Surrogate-model predictions for real and hypothetical materials

Crystal & Symmetry & Method & Intrinsic resistivity at 300 K [μΩ cm] \\
\hline
MgPd2Ti & P4/mmm, tetragonal & ML-r2SCAN & 21 \\